Fr2SrCdAt6 (I4/m); ML-G0W0 with spin-orbit coupling; predicted band gap 2.86 eV
ZrBiO4 (P-1); ML-HSE; predicted band gap 2.19 eV